Predictions of a model fitted to DFT (not first-principles results)

crystal & symmetry & system & theory & remark & result \\
\hline
NiSc2P & Cmcm, No. 63 & neutral missing nickel atom, Ni-rich limit & ML-r²SCAN & - & defect formation energy 1.17 eV \\
melt-quenched amorphous Sb3Se47S50 & - & - & ML-HSE06 & a learned potential made the glass & estimated bandgap energy with band tails omitted 2.51 eV \\
Ca2Nb9C3O11 & P-1 & - & ML-r²SCAN & - & heat of formation -2.25 eV/atom \\
melt-quenched amorphous Sb27Te44Se29 & - & - & ML-r²SCAN with HSE06's shift & a learned potential made the glass; this method failed a lab check & estimated Tauc band gap 0.76 eV \\
MoS2 & P6_3/mmc, No. 194 & nitrogen substitutional on sulfur & ML-r²SCAN+rVV10 with HSE06 band edges & further charges may be stable & E(0/-) - E_VBM 0.17 eV \\
Cd3Cu6AsC & Ibca & (111) surface & ML-r²SCAN & - & electron work function 4.47 eV \\
CuCo gate on amorphous ZrO2 & - & - & ML-r²SCAN & a learned potential made the glass; this method failed a lab check & EWF 4.16 eV \\
PdSn2Ni5Fe18Zn2 & Pm, No. 6 & - & ML-r²SCAN & - & heat of formation 0.00 eV/atom \\
Rb5AuS8 & F-43m, No. 216 & - & ML-r²SCAN & - & εs 6.7 \\
Bi2GaCs3 & Ibam, No. 72 & neutral missing cesium atom, Cs-rich limit & ML-r²SCAN+rVV10 & - & defect formation energy 1.48 eV \\
VZn2O4 & C2/m, No. 12 & - & ML-r²SCAN+U & - & hole eff. mass 2.60 m0 \\
amorphous As57Ta29La14 oxide & - & - & ML-HSE06 & a learned potential made the glass & estimated electronic band gap taking tail states into account 4.72 eV \\
melt-quenched amorphous Si0.53B0.24Al0.23O0.252N1.009 & - & - & ML-r²SCAN with HSE06's shift & a learned potential made the glass; this method failed a lab check & estimated Tauc band gap 4.59 eV \\
RuAlNb & P-3, No. 147 & (11-21)-oriented surface & ML-r²SCAN & - & electron work function 4.46 eV \\
CaAgIn2 & P4/mmm & - & ML-r²SCAN & - & estimated energy gap 0.00 eV \\
InY3O6 & R-3, No. 148 & indium self-interstitial, at the chemical potential limit most favorable to the defect & ML-r²SCAN with HSE06 band edges & further charges may be stable & formation energy ΔEf with the Fermi level at the center of the bandgap 2.93 eV \\